# ML estimates for known or invented materials (not first-principles results)

| formula | functional | remark | electron barrier from the first layer into the second [eV] |
|---|---|---|---|
| interface of Al0.1875Ga0.8125As with Al0.8125Ga0.1875As0.75Sb0.25 on GaAs(001) | ML-HSE06+SOC | this method failed a lab check | -0.01 |